Output of a DFT surrogate for possibly hypothetical materials (not calculations).

Compound & Method & Remark & Formation energy [eV atom⁻¹] \\
\hline
Sn$_{0.52}$Hf$_{0.4}$Ga$_{0.08}$O$_{1.96}$ glass & ML-r2SCAN+rVV10 & a learned potential made the glass & -2.53 \\
amorphous Al35.9Li6.8O57.3 & ML-r2SCAN+rVV10 & a learned potential made the glass & -3.14 \\
amorphous In48Zn23Sn17Ga12 oxide & ML-r2SCAN+rVV10 & a learned potential made the glass & -1.76 \\
amorphous Si39Co24B24Mg13 oxide & ML-r2SCAN+rVV10 & a learned potential made the glass & -2.64 \\
Lu$_{0.56}$Ta$_{0.32}$Al$_{0.12}$O$_{1.82}$ glass & ML-r2SCAN+rVV10 & a learned potential made the glass & -3.48 \\
amorphous Hf78Ba18Sc4 oxide & ML-r2SCAN+rVV10 & a learned potential made the glass & -3.69 \\
As$_{24}$In$_{56}$Se$_{20}$ glass & ML-r2SCAN+rVV10 & a learned potential made the glass & -0.29 \\
amorphous Ge28As6Te57Se9 & ML-r2SCAN+rVV10 & a learned potential made the glass & 0.04 \\
B$_{44}$Co$_{56}$ glass (2.269 g/cm3) & ML-r2SCAN+rVV10 & a learned potential made the glass & 0.10 \\
Ga$_{50}$Ge$_{21}$Se$_{29}$ glass & ML-r2SCAN+rVV10 & a learned potential made the glass & -0.21 \\
Al$_{0.41}$La$_{0.24}$Hf$_{0.2}$Ti$_{0.15}$O$_{1.675}$ glass & ML-r2SCAN+rVV10 & a learned potential made the glass & -3.51 \\
amorphous Sn₀.₅₁In₀.₄₃Ga₀.₀₆O₁.₇₅₅ & ML-r2SCAN+rVV10 & a learned potential made the glass & -1.78 \\
Al$_{0.68}$P$_{0.32}$O$_{1.82}$ glass & ML-r2SCAN+rVV10 & a learned potential made the glass & -2.94 \\
Si$_{0.43}$Hf$_{0.4}$Pb$_{0.17}$O$_{1.83}$ glass & ML-r2SCAN+rVV10 & a learned potential made the glass & -3.08 \\
glassy Nb$_{16}$Ni$_{12}$Ta$_{14}$Zr$_{58}$ & ML-r2SCAN & a learned potential made the glass & 0.06 \\
amorphous Si97W3 oxide & ML-r2SCAN+rVV10 & a learned potential made the glass & -2.96 \\
Al$_{0.58}$Ti$_{0.23}$W$_{0.19}$O$_{1.9}$ glass & ML-r2SCAN+rVV10 & a learned potential made the glass & -2.97 \\
B$_{34}$C$_{38}$Cu$_{16}$Si$_{12}$ glass (2.899 g/cm3) & ML-r2SCAN+rVV10 & a learned potential made the glass & 0.29 \\
amorphous B60Au23Si17 oxide & ML-r2SCAN+rVV10 & a learned potential made the glass & -2.25 \\
La$_{0.41}$Al$_{0.37}$Hf$_{0.22}$O$_{1.61}$ glass & ML-r2SCAN+rVV10 & a learned potential made the glass & -3.58 \\
Be$_{26}$Se$_{22}$Te$_{52}$ glass & ML-r2SCAN+rVV10 & a learned potential made the glass & -0.26 \\
Zr$_{0.87}$Lu$_{0.13}$O$_{1.935}$ glass & ML-r2SCAN+rVV10 & a learned potential made the glass & -3.70 \\
amorphous Si66P22Na7Ba5 oxide & ML-r2SCAN+rVV10 & a learned potential made the glass & -2.81 \\
La$_{26}$S$_{74}$ glass & ML-r2SCAN+rVV10 & a learned potential made the glass & -1.44 \\
P$_{28}$S$_{22}$Se$_{50}$ glass & ML-r2SCAN+rVV10 & a learned potential made the glass & -0.02 \\
Bi$_{21}$Ge$_{58}$Sb$_{21}$ glass & ML-r2SCAN+rVV10 & a learned potential made the glass & 0.16 \\
amorphous Ta62Si20Ga11Ge7 oxide & ML-r2SCAN+rVV10 & a learned potential made the glass & -2.83 \\
Bi$_{0.54}$Nb$_{0.27}$Al$_{0.19}$O$_{1.77}$ glass & ML-r2SCAN+rVV10 & a learned potential made the glass & -2.19 \\
Y$_{0.7}$B$_{0.24}$K$_{0.06}$O$_{1.44}$ glass & ML-r2SCAN+rVV10 & a learned potential made the glass & -3.52 \\
Nb$_{0.52}$Hf$_{0.31}$Zn$_{0.17}$O$_{2.09}$ glass & ML-r2SCAN+rVV10 & a learned potential made the glass & -2.98 \\
amorphous K89Ta11 oxide & ML-r2SCAN+rVV10 & a learned potential made the glass & -1.92 \\
S$_{27}$Se$_{54}$Si$_{19}$ glass & ML-r2SCAN+rVV10 & a learned potential made the glass & -0.25 \\